# Surrogate-model predictions for possibly hypothetical materials (not simulated directly)

When the (101) face of monoclinic CdSb$_{2}$Se$_{2}$S$_{2}$ (C2/m) (from the bulk band edges) is calculated with ML-DFT-r2SCAN, the VBM depth below vacuum is 5.38 eV.